| formula | symmetry | functional | remark | result |
|---|---|---|---|---|
| Sr3Ga11 | Immm | ML-r2SCAN | - | bulk resistivity at room temperature 34.1 micro-ohm cm |
| single-layer PdSe2 on a Ta2Se electrode | - | ML-r2SCAN+rVV10 | - | unrelaxed interfacial cleavage energy 0.37 J m⁻² |
| Ge(111) contacted by CaMg2 | - | ML-r2SCAN with HSE06 band edges | this method failed a lab check | Schottky barrier height for electrons 0.45 eV |
| I41/a SrWO4(112) on Fm-3m Na2TeCl6(100), fit 2 | - | ML-r2SCAN+rVV10 with HSE06 band edges | - | VBO (SrWO4 relative to Na2TeCl6) -1.22 eV |
| Sr3Al2As4 | Ia-3 | ML-r2SCAN | - | electron band mass 0.61 m_0 |
| non-crystalline La9Ge7Sb4Te80 | - | ML-r2SCAN | a learned potential made the glass | static dielectric constant ε_0 34.6 |
| single-layer Bi2Se3 on a Zn(10-10) electrode | - | ML-r2SCAN+rVV10 | - | unrelaxed interfacial cleavage energy 0.42 J m⁻² |
| single-layer SnS on a Zn(0001) electrode | - | ML-r2SCAN+rVV10 | - | unrelaxed interfacial cleavage energy 0.54 J m⁻² |